ML-r2SCAN gives BaNiRh2 (space group No. 160) (remark: probably metallic, and in good metals electrons carry most of the heat) a minimum lattice thermal conductivity of 0.574 W/m-K.
ML-r2SCAN gives Ta2Be2CuPdW (space group No. 6) (remark: probably metallic, and in good metals electrons carry most of the heat) a minimum lattice thermal conductivity of 1.09 W/m-K.